ML estimates for known or invented materials (not first-principles results).

Formula, Space group, System, Theory, Result
SnSiF6, "C2/c, monoclinic", -, ML-r²SCAN, largest phonon DOS gap 68 cm^-1
In2Sn2P3, "Cmmm, orthorhombic", -, ML-r²SCAN+rVV10, plasmonic quality factor −ε1/ε2 at 633 nm 0.2
Y3Lu4NpSn4Br24, "P312, trigonal", -, ML-r²SCAN+rVV10 shifted to the HSE06 gap, ordinary refractive index at 589 nm 2.1
Ag2GaBTe4(110) slab, "I-4, tetragonal", from the bulk band edges, ML-r²SCAN, E_vac − E_CBM 3.9 eV